Estimates for ideal, clean interfaces

According to surrogate r2SCAN+rVV10, ScNbO4(110)/GdGaO3(100) has a work per unit area to separate the interface into two free surfaces of 2.32 J/m2.

According to surrogate r2SCAN+rVV10, Rh(100)/PtSi(101) has a work per unit area to separate the interface into two free surfaces of 4.1 J/m2.

At the surrogate r2SCAN+rVV10 level, IrGe4(10-11)/Co2FeAl(110) shows a work per unit area to separate the interface into two free surfaces of 2.73 J/m2.

At the surrogate r2SCAN+rVV10 level, CoSi(110)/NbAs(101) shows a work per unit area to separate the interface into two free surfaces of 2.99 J/m2.